Predictions of a model fitted to DFT for possibly hypothetical materials

When bilayer NbRuSe4 is calculated with ML-r²SCAN+rVV10 (remark: this method failed a lab check), the work of adhesion is 0.371 J/m2.